Machine-learning estimates, not calculations

zinc-blende cadmium(II) telluride, germanium hopping between interstitial positions, q=0 | ML-DFT-HSE06 | migration barrier 0.55 eV
ferroelectric orthorhombic hafnium(IV) oxide, nearest-neighbor K_Hf–Y_Hf pair | ML-predicted DFT-HSE06 (remark: shallow levels aren't counted) | (1-/2-) charge transition level below the CBM 4.89 eV